# Neural-network predictions for real and hypothetical materials

1. IrSF (space group R-3m), at 300 K: ML-DFT (r2SCAN) isotopically pure lattice thermal conductivity 29.7 W/(m K)
2. ZnMoO4 (space group P-1), at a temperature of 300 K: ML-DFT (r2SCAN) isotopically pure lattice thermal conductivity 1.37 W/(m K)
3. Rb3AsSe3 (space group P4_2/mnm): ML-r2SCAN+rVV10 mean lattice thermal conductivity with one isotope of each element at 300 K by the Boltzmann equation in r2SCAN 0.37 W/(m K)
4. Li4Np2Mn3Ni3O20 (space group P2), at a temperature of 300 K: ML-r2SCAN+U isotopically pure lattice thermal conductivity 6.5 W/(m K)
5. GaF3 (space group Fd-3m), temperature: 300: ML-DFT (r2SCAN) mean lattice thermal conductivity with one isotope of each element at 300 K by the Boltzmann equation in r2SCAN 7.7 W/(m K)
6. Cs2RbMnH6IrAu2 (space group P1), temperature: 300: ML-r2SCAN+rVV10 mean lattice thermal conductivity with one isotope of each element at 300 K by the Boltzmann equation in r2SCAN 0.74 W/(m K)
7. KLaGeSe4 (space group P2_1), temperature: 300: ML-r2SCAN+rVV10 mean lattice thermal conductivity with one isotope of each element at 300 K by the Boltzmann equation in r2SCAN 0.59 W/(m K)
8. Sr3AcNb3O12 (space group R3), at a temperature of 300 K: ML-DFT (r2SCAN) isotopically pure lattice thermal conductivity 1.88 W/(m K)
9. Ga4As3P (space group P-4m2), temperature: 300: ML-DFT (r2SCAN) mean lattice thermal conductivity with one isotope of each element at 300 K by the Boltzmann equation in r2SCAN 38 W/(m K)
10. TiPbF6 (space group R-3), at a temperature of 300 K: ML-r2SCAN+U isotopically pure lattice thermal conductivity 1.03 W/(m K)
11. SrB2O4 (space group Pbcn): ML-DFT (r2SCAN) mean lattice thermal conductivity with one isotope of each element at 300 K by the Boltzmann equation in r2SCAN 4.5 W/(m K)
12. SnAs4Se7 (space group P-3m1), temperature: 300: ML-r2SCAN+rVV10 mean lattice thermal conductivity with one isotope of each element at 300 K by the Boltzmann equation in r2SCAN 1.27 W/(m K)
13. CaGaON (space group Pca2_1): ML-DFT (r2SCAN) mean lattice thermal conductivity with one isotope of each element at 300 K by the Boltzmann equation in r2SCAN 8.2 W/(m K)
14. Cu6Bi2PtSe3S8O10 (space group P-1), at a temperature of 300 K: ML-DFT (r2SCAN) isotopically pure lattice thermal conductivity 0.89 W/(m K)
15. Ag2PdAs4Se6S2 (space group P-1), temperature: 300: ML-r2SCAN+rVV10 mean lattice thermal conductivity with one isotope of each element at 300 K by the Boltzmann equation in r2SCAN 0.65 W/(m K)
16. Ba3ZnSb2F18 (space group Cmce), at a temperature of 300 K: ML-DFT (r2SCAN) isotopically pure lattice thermal conductivity 0.73 W/(m K)
17. BaIn2ZrN4 (space group I-42m): ML-DFT (r2SCAN) mean lattice thermal conductivity with one isotope of each element at 300 K by the Boltzmann equation in r2SCAN 9.0 W/(m K)
18. K2Cd2Te3 (space group P4_12_12), at a temperature of 300 K: ML-r2SCAN+rVV10 isotopically pure lattice thermal conductivity 0.58 W/(m K)
19. Yb3PS4 (space group I-42m), at 300 K: ML-DFT (r2SCAN) isotopically pure lattice thermal conductivity 1.81 W/(m K)
20. La2Sn2O7 (space group Fd-3m), temperature: 300: ML-DFT (r2SCAN) mean lattice thermal conductivity with one isotope of each element at 300 K by the Boltzmann equation in r2SCAN 7.2 W/(m K)
21. LuIrO4 (space group Pnnm), temperature: 300: ML-DFT (r2SCAN) mean lattice thermal conductivity with one isotope of each element at 300 K by the Boltzmann equation in r2SCAN 9.0 W/(m K)
22. AsSbO4 (space group I41md), at 300 K: ML-DFT (r2SCAN) isotopically pure lattice thermal conductivity 4.0 W/(m K)
23. CsRbLa2Si2O8 (space group P2_1), temperature: 300: ML-DFT (r2SCAN) mean lattice thermal conductivity with one isotope of each element at 300 K by the Boltzmann equation in r2SCAN 1.44 W/(m K)
24. Ca2MgSb2 (space group Cmc2_1), at a temperature of 300 K: ML-r2SCAN+rVV10 isotopically pure lattice thermal conductivity 1.87 W/(m K)